None of the values below was calculated or measured; each is a machine-learned estimate of what the named method would yield. Some random noise has been added.

Checked the ML-predicted HSE06 pairing energy (> 0 is attractive) for neutral pair from neutral constituents for the vacancy-Cr pair (V_Sc–Cr_i) in cubic scandium sesquioxide (Ia-3) and got about 9.1 eV.
Q: What is the ML-predicted HSE06 Eb (energy cost of separating the pair) for neutral pair from neutral constituents for the phosphorus-phosphorus pair (P_Cu–P_O) in cuprite (red copper oxide)? A: 1.74 eV.
For interstitial Cr next to interstitial Sc in InGaZnO4 (P2/m, an ordered alloy), the ML-predicted HSE06 E_bind (neutral pair from neutral constituents, energy released on pairing) is -0.5 eV.
According to ML-predicted HSE06, the binding energy (positive if they attract) (between neutral defects) for an As-for-O substitution adjacent to a Ca-for-Sn substitution (As_O–Ca_Sn) in rutile tin dioxide equals 2.7 eV.
At the ML-predicted HSE06 level, the binding energy of the complex (energy released on pairing) for neutral defects for N on O's site next to Sb on O's site in β-Ga2O3 (C2/m) is about 1.3 eV.
Note that the ML-predicted HSE06 complex binding energy (positive if bound) for neutral defects for the P(Zn)-Cl(Se) associate in zinc(II) selenide is about 1.7 eV.
Turning to interstitial Cl next to a substitutional N impurity at the O site in B1 magnesia, the ML-predicted HSE06 association energy (> 0 is attractive) for neutral defects amounts to 1.00 eV.
As for Ti on Hf's site next to interstitial O in monoclinic HfO2 (P21/c), the binding energy (positive if they attract) (between neutral defects) with ML-predicted HSE06 comes out at 0.26 eV.
What does ML-predicted HSE06 give for the association energy (neutral pair from neutral constituents, positive if bound) of the (Li_Al–Be_Al) defect complex in alpha-aluminum oxide (R-3c, no. 167)? -0.6 eV.
Q: What is the ML-predicted HSE06 binding energy (positive if they attract) (between neutral defects) for vanadium on Zn's site next to interstitial Ag in ZnTe (F-43m)? A: 0.4 eV.
